Estimates from a network trained on simulations for possibly hypothetical materials.

[ML-HSE06 + SOC] GaAs1−xSbx (x = 0.6875)–InxGa1−xP (x = 0.625) heterointerface grown on InAs(001) (remark: this method failed a lab check): conduction band offset Ec(In0.625Ga0.375P) − Ec(GaAs0.3125Sb0.6875) = -0.1 eV
[ML-HSE06 + SOC] In0.5625Al0.4375P/In0.8125Ga0.1875P on AlAs0.875Sb0.125(001) (remark: this method failed a lab check): conduction band offset Ec(In0.8125Ga0.1875P) − Ec(In0.5625Al0.4375P) = -0.3 eV